Ag₂AsAu₂Ca₈Sb₃ (space group Amm2) by ML-r2SCAN -> K/μ 1.71
F₇SnTl₃ (space group Cm) by ML-r2SCAN -> electron-polaron mass m_pol 2.23 m_e